Estimated by a model fitted to DFT

crystal; system; method; migration barrier [eV]
GaSb; Be interstitial migration, q=+2; surrogate r²SCAN; 0.53